compound, functional, remark, Young's modulus [GPa]
amorphous Co93B7, ML-DFT (r2SCAN), a learned potential made the glass; the modulus is about 15% above a fully relaxed glass's, 157
amorphous Mg74In26 oxide, ML-r2SCAN+rVV10, a learned potential made the glass, 121
melt-quenched amorphous 83.6SnO2·5.8Ga2O3·10.6WO3, ML-r2SCAN+rVV10, a learned potential made the glass, 118
amorphous Si68Mg26Ba6 oxynitride with 66% N, ML-r2SCAN+rVV10, a learned potential made the glass, 155
a-Fe31Cu28Zr23P18, ML-DFT (r2SCAN), a learned potential made the glass; the modulus is about 15% above a fully relaxed glass's, 117
melt-quenched amorphous 56.6SnO2·25.8Ga2O3·17.6ZnO, ML-r2SCAN+rVV10, a learned potential made the glass, 125
a-Fe63Zr4B33, ML-DFT (r2SCAN), a learned potential made the glass; the modulus is about 15% above a fully relaxed glass's, 203
a-Sc81W19 (density 1.996 g/cm³), ML-r2SCAN+rVV10, a learned potential made the glass, 60
melt-quenched amorphous Ge30As53Te17, ML-r2SCAN+rVV10, a learned potential made the glass, 35.1
melt-quenched amorphous 70.9In2O3·20.5WO3·8.5HfO2, ML-r2SCAN+rVV10, a learned potential made the glass, 100
melt-quenched amorphous Al0.74Si0.26O0.636N0.662, ML-r2SCAN+rVV10, a learned potential made the glass, 196
melt-quenched amorphous Co39Ti18Si18B25, ML-DFT (r2SCAN), a learned potential made the glass; the modulus is about 15% above a fully relaxed glass's, 208
melt-quenched amorphous Si0.65Y0.35O0.765N0.706, ML-r2SCAN+rVV10, a learned potential made the glass, 134
a-Fe40Co25Zr6B29, ML-DFT (r2SCAN), a learned potential made the glass; the modulus is about 15% above a fully relaxed glass's, 188
melt-quenched amorphous 60.5ZrO2·31.4SiO2·8.1Ta2O5, ML-r2SCAN+rVV10, a learned potential made the glass, 103
amorphous H54Al19Fe11N16 at 1.538 g/cm³, ML-r2SCAN+rVV10, a learned potential made the glass, 57
melt-quenched amorphous 65.3Al2O3·19.8HfO2·14.9TiO2, ML-r2SCAN+rVV10, a learned potential made the glass, 159
amorphous Ca52Si48 oxynitride with 50% N, ML-r2SCAN+rVV10, a learned potential made the glass, 105
melt-quenched amorphous Si15B16C34H35 (density 2.327 g/cm³), ML-r2SCAN+rVV10, a learned potential made the glass, 199
melt-quenched amorphous 63In2O3·28Ga2O3·9Al2O3, ML-r2SCAN+rVV10, a learned potential made the glass, 112
melt-quenched amorphous Si0.54B0.46O0.83N0.626, ML-r2SCAN+rVV10, a learned potential made the glass, 99
melt-quenched amorphous 55.4TiO2·31.6ZrO2·13Ta2O5, ML-r2SCAN+rVV10, a learned potential made the glass, 118
amorphous Sc58Zr32P10 oxide, ML-r2SCAN+rVV10, a learned potential made the glass, 127
melt-quenched amorphous 63.4HfO2·17.1Ta2O5·14.6ZrO2·4.9Al2O3, ML-r2SCAN+rVV10, a learned potential made the glass, 132
melt-quenched amorphous 77.7ZnO·14.3In2O3·8SnO2, ML-r2SCAN+rVV10, a learned potential made the glass, 100
amorphous C58B12Si30 at 2.051 g/cm³, ML-r2SCAN+rVV10, a learned potential made the glass, 161
melt-quenched amorphous 58.7Ta2O5·27WO3·14.3SiO2, ML-r2SCAN+rVV10, a learned potential made the glass, 74
melt-quenched amorphous Si66Sb26S8, ML-r2SCAN+rVV10, a learned potential made the glass, 65
amorphous Al45Co16B28Si11, ML-DFT (r2SCAN), a learned potential made the glass; the modulus is about 15% above a fully relaxed glass's, 153
melt-quenched amorphous Mo48H52 (density 2.551 g/cm³), ML-r2SCAN+rVV10, a learned potential made the glass, 270
melt-quenched amorphous B28C22N50 (density 2.477 g/cm³), ML-r2SCAN+rVV10, a learned potential made the glass, 231
melt-quenched amorphous Bi31Si39Se30, ML-r2SCAN+rVV10, a learned potential made the glass, 33.4